According to ML-r²SCAN with HSE06 band edges, Zn on Ca's site in Ba2CaWO6 (I4/m) (remark: further charges may be stable) has a transition level above valence band (+1/0) of 0.98 eV.

At the ML-r²SCAN+rVV10 level, a film of P63/mmc YCuO2(10-10) on F-43m AlP(110) (remark: this method failed a lab check) shows a work of separation of 1.10 J/m².

According to ML-r²SCAN+rVV10, YAg2BiS4 (P-1) has an estimated band gap of 1.24 eV.

At the ML-r²SCAN+rVV10 level, the Ga2InLaN4(10-11) surface (R3m) shows a surface energy of 1.30 J/m².

At the ML model of a dielectric-dependent hybrid + spin-orbit coupling level, La0.5Bi0.5GaO3/LaAl0.5Sc0.5O3, coherently strained to (001)-oriented BiScO3 (remark: this method failed a lab check) shows an electron barrier from the first layer into the second of 1.60 eV.

According to ML-DFT (LDA), Hf3Cu3N (Fd-3m) has a bulk modulus of 188 GPa.

According to ML-r²SCAN+rVV10, the (0001) surface of K2SeO3 (P-3) has an ionization potential of 4.29 eV.

According to ML-r²SCAN with HSE06 band edges, a ZrH contact on InP(100) (remark: this method failed a lab check) has an electron barrier of 0.26 eV.

At the ML-DFT (r2SCAN) level, ordered Si0.4Sn0.6O2 (P4/mnc) shows a formation energy of -2.21 eV per atom.

According to ML-r²SCAN+rVV10, K3YSn2S6 (P2) has a mean electron effective mass of 0.70 electron masses.

At the ML-DFT (r2SCAN) level, the NaNbN2(001) surface (I-42d) shows an ionization potential of 3.89 eV.

At the ML-DFT (r2SCAN) level, N2CaTa4O8 (P2/m) shows a bulk modulus of 153 GPa.